Predictions of a model fitted to DFT for real and hypothetical materials

Compound	Symmetry	System	Method	Remark	Result
Al3Mg2Be12Au16Cu2Ir10	Cm, monoclinic	(010) slab	ML-RPBE	-	carbon adsorption energy calculated with the RPBE functional 4.0 eV
CH3ThO7S	P43	-	ML-HSE06	-	predicted bandgap energy 6.5 eV
Sr3P6O6N8	P-3, trigonal	substitutional carbon impurity at the nitrogen site (C_N)	ML-r2SCAN with HSE06 band edges	further charges may be stable	acceptor ionization energy (0/-) 1.5 eV
film of LaGaO3 (110) on rhombohedral GeTe (11-20), coincidence cell 2	-	-	ML-r2SCAN+rVV10 with HSE06 band edges	-	E_v(LaGaO3) - E_v(GeTe) -3.6 eV
CaTe2O7	P1, triclinic	-	ML-r2SCAN	-	m_h* 6 m0
InSn2	P6222	(11-21) surface	ML-r2SCAN	-	WF 4.0 eV
bilayer NbCuS4	-	-	ML-r2SCAN+rVV10	this method failed a lab check	work of separation W_sep 0.33 J m⁻²
Ag2SrTe2	Pnma, orthorhombic	-	ML-G0W0 with spin-orbit coupling	-	predicted bandgap energy 1.4 eV
Ca4SrO5	Pnna, orthorhombic	-	ML-r2SCAN	-	ΔH_f -3.1 eV per atom
Bi10Fe7Ti3I8O23	P-1, triclinic	-	ML-HSE06	-	predicted bandgap energy 1.7 eV
Ba2As2Se5	P21	-	ML-r2SCAN+rVV10	-	conduction-band effective mass 0.5 m0
Co2MgTe4	Fd-3m, cubic	-	ML-HSE06+D3	-	ΔH_f -0.3 eV per atom
NaSr4B3N6	Im-3m	-	ML-r2SCAN	-	high-frequency relative permittivity 3.8
C17H14O4	P-1, triclinic	-	ML-r2SCAN+rVV10	-	ΔH_f -0.2 eV per atom
Pu2CuSrN4	Cmcm, orthorhombic	-	ML-r2SCAN	-	ΔH_f -1.1 eV per atom
Cd4Zn12HfBaSe18	P21/c, monoclinic	-	ML-r2SCAN	-	ΔH_f -0.9 eV per atom